Crystal & Symmetry & Method & Predicted minimum direct band gap [eV] \\
\hline
BiSF & R-3m & ML-DFT-HSE06 & 2.3 \\
ordered Mg$_{0.6}$Cd$_{0.4}$F$_{2}$ & Pbcn, no. 60 & ML-DFT-HSE06 & 6.9 \\
ordered GaAs$_{0.2}$P$_{0.8}$ & Cmc2$_{1}$, no. 36 & ML-DFT-HSE06 & 2.2 \\
LaSi$_{3}$As$_{5}$ & Pnma, no. 62 & ML-DFT-HSE06 & 0.9 \\
K$_{4}$CeO$_{4}$ & P$\bar{1}$, no. 2 & ML-DFT-HSE06 & 3.8 \\
C$_{6}$H$_{6}$CaN$_{8}$O$_{4}$ & C2/c, no. 15 & ML-DFT-HSE06 & 5.4 \\
CaSi$_{2}$SnO$_{6}$ & Pmm2, no. 25 & ML-DFT-r2SCAN & 3.7 \\
Ca$_{3}$GeSe$_{4}$ & P$\bar{1}$, no. 2 & ML-DFT-HSE06 & 2.2 \\
VP$_{2}$O$_{4}$Cl$_{7}$ & P$\bar{1}$, no. 2 & ML-r2SCAN+rVV10 & 2.0 \\
K$_{2}$MoV$_{2}$O$_{9}$ & P2$_{1}$/c, no. 14 & ML-DFT-r2SCAN & 3.2 \\
LiCr$_{2}$O$_{5}$ & C2/m, no. 12 & ML-DFT-HSE06 & 2.8 \\
Mg2ScRuO6 & R3 & ML-DFT-HSE06 & 2.8 \\